A machine-learned model estimated all of the following values to approximate the stated functional; they are not calculations or measurements. Some random noise has been added.

Evaluating the defect-pair binding energy (all species neutral, positive for attraction) for a defect pair in silicon with substitutional Ca next to an interstitial W atom with surrogate HSE06 gives about 2.5 eV.
For the Mn_i defect where MoN meets Si(001) (remark: an idealized interface), we find the surrogate r2SCAN dopant segregation energy to be about -1.0 eV.
Property: binding energy (neutral pair relative to its separate neutral parts, positive if bound); system: zinc-blende CdTe with N occupying one Te site sitting right next to the Ga_Cd substitutional defect; surrogate HSE06 value: about 2.0 eV.
Q: What is the surrogate r2SCAN+rVV10 relaxed interfacial work of separation for Mo-ended SrMoO3(001) (cubic perovskite structure) covered first with Cl impurities at 1.4e15 cm⁻² and then with Cd(0001) (remark: this method has passed no lab check, and failed one on pairs that react)? A: about 0.87 J/m2.
Surrogate HSE06 puts the pair binding strength (energy by which the neutral pair lies below its separate neutral constituents) for the Bi-on-In substitution adjacent to substitutional Ta on the In site in InP at about 0.74 eV.
Here the separation energy per unit area (after relaxation, impurity kept on the side that minimizes the energy) for In(101) bonded to CeO2(111) (fluorite structure) with 0.33 ML of B in between (remark: not checked against measurements) is given by surrogate r2SCAN as 0.67 J/m².
For La(111) bonded to CrB-type VB(101) with 7.9 atoms/nm² of Cr in between (remark: this method has passed no lab check, and failed one on pairs that react), we find the surrogate r2SCAN+rVV10 work of separation to be 3.0 J/m².
The surrogate HSE06 value of the interstitial-to-cluster binding energy for a vacancy decorated with one Te on adjacent substitutional sites in germanium after capturing an interstitial Mn atom (remark: all defects neutral) is 3.1 eV.
In surrogate r2SCAN+rVV10, the relaxed separation work (lower of the values for leaving the impurity on the film or on the substrate) associated with a layer of Ir(001) on a substrate of rock salt-type VN(110) with 7.7e14 S atoms per square centimetre sandwiched between them (remark: this method has passed no lab check, and failed one on pairs that react) is 1.6 J/m².
The surrogate HSE06 result for the defect binding energy (pair and separate parts all uncharged, positive means bound) of a single Au atom replacing Sn and the Ni-on-Sn substitution side by side in SnO2 (P42/mnm) is 0.8 eV.
Based on surrogate HSE06, the binding energy (drop in energy from two distant neutral defects to one neutral pair) for the first-neighbour pair formed by substitutional Cr and Si occupying one Ge site in Ge (Fd-3m) is estimated at 0.2 eV.
According to surrogate HSE06, the neutral-pair binding energy for one Zr atom in place of a host Si atom in the first coordination shell of substitutional Sn on the Ge site in SiGe (F-43m) equals 0.80 eV.
The surrogate r2SCAN+rVV10 functional places the film-substrate work of separation (including relaxation, with the impurity remaining on the surface where it is more stable) for the Ni(001)/TiO2-ended cubic perovskite-type BaTiO3(001) interface after the addition of B at 10.1 atoms per nm² (remark: this method failed a lab check: a work of adhesion's change between two substrates) at 2.36 J/m².
